Machine-learning estimates, not calculations

Q: What does ML-estimated r²SCAN+rVV10 give for fcc copper (100) with a cubic Nb3Pt (111) overlayer?
A: The work of separation (WoS) is 3.53 J/m².

Task: estimate the ML-estimated r²SCAN+rVV10 result for WC-type zirconium monotelluride (10-10) with a fcc silver (100) overlayer.
Answer: work of separation (WoS) 1 J/m²

Q: What does ML-estimated r²SCAN+rVV10 give for hexagonal cadmium sulfide (11-20) with an orthorhombic scandium(III) telluride (001) overlayer?
A: The work of separation (WoS) is 0.42 J/m².

Q: What does ML-estimated r²SCAN+rVV10 give for Os(0001) on Y-ended YB2(11−21) (aluminium diboride structure) (remark: this method has passed no lab check, and failed one on pairs that react)?
A: The interfacial cleavage energy is 2.8 J/m².

Q: What does ML-estimated r²SCAN+rVV10 give for I41/amd Sn(101) on Fm-3m Co2MnSi(110)?
A: The work of separation (WoS) is 2.28 J/m².

Task: estimate the ML-estimated r²SCAN+rVV10 result for R-3m Bi4Se3(0001) on Fm-3m SrSe(100) (remark: this method failed a lab check: work of separation).
Answer: work of separation (WoS) 0.35 J/m²

Task: estimate the ML-estimated r²SCAN+rVV10 result for P63/mmc Ti(10-11) on Fm-3m CaF2(111) (remark: this method failed a lab check: work of separation).
Answer: work of separation (WoS) 0.94 J/m²

Q: What does ML-estimated r²SCAN+rVV10 give for monoclinic scandium tantalate (010) with an orthorhombic Ta5B6 (010) overlayer (remark: this method failed a lab check: work of separation)?
A: The work of separation (WoS) is 1.16 J/m².

Task: estimate the ML-estimated r²SCAN+rVV10 result for P63/mmc YSF(0001) on F-43m AlAs(111)A.
Answer: work of separation (WoS) 1.21 J/m²

Task: estimate the ML-estimated r²SCAN+rVV10 result for Pnma PtSi(100) on P63/mmc Cd(0001).
Answer: work of separation (WoS) 1.79 J/m²

Task: estimate the ML-estimated r²SCAN+rVV10 result for Chevrel-phase Mo3Te4 (10-11) with a tetragonal iron platinum (001) overlayer.
Answer: work of separation (WoS) 1.77 J/m²

Q: What does ML-estimated r²SCAN+rVV10 give for cubic Ir3Ge7 (100) with a tetragonal tungsten disilicide (001) overlayer?
A: The work of separation (WoS) is 2.53 J/m².

Task: estimate the ML-estimated r²SCAN+rVV10 result for cubic trimolybdenum silicide (111) with a cubic iridium (111) overlayer.
Answer: work of separation (WoS) 5.34 J/m²

Q: What does ML-estimated r²SCAN+rVV10 give for silica (100) [P41212] with a bcc tantalum (100) overlayer (remark: this method failed a lab check: work of separation)?
A: The work of separation (WoS) is 2.84 J/m².

Q: What does ML-estimated r²SCAN+rVV10 give for indium monoselenide (0001) [P63/mmc] with a rhombohedral RbSmO2 (10-14) overlayer?
A: The work of separation (WoS) is 0.45 J/m².

Q: What does ML-estimated r²SCAN+rVV10 give for tetragonal zirconia (101) with a rhombohedral Ti5Al2C3 (0001) overlayer (remark: this method failed a lab check: work of separation)?
A: The work of separation (WoS) is 2.44 J/m².